# Approximate values from a learned model for materials that may not exist (not calculations)

Compound, Symmetry, Case, Method, "Isotropic average of the lattice thermal conductivity tensor at 300 K without isotopic disorder (phonon Boltzmann equation, r2SCAN meta-GGA) [W/m·K]"
W2Cu2O7, P-1, temperature: 300, ML-r²SCAN, 1.66